Surrogate-model predictions

| Crystal | Functional | Remark | Work of separation [J m⁻²] |
|---|---|---|---|
| Pm3̄m SrMg(110) grown on Pm3̄m ThRh₃(111) | surrogate r2SCAN+rVV10 | - | 2.4 |
| P6₄22 TaSi₂(0001) grown on F4̄3m AlAs(111)A | surrogate r2SCAN+rVV10 | this method failed a lab check: work of separation | 1.6 |